{"formula": "orthorhombic BaAg₂(011) grown on hexagonal BN(0001)", "xc": "ML-r2SCAN+rVV10", "remark": "this method failed a lab check", "work of separation [J/m^2]": 0.32}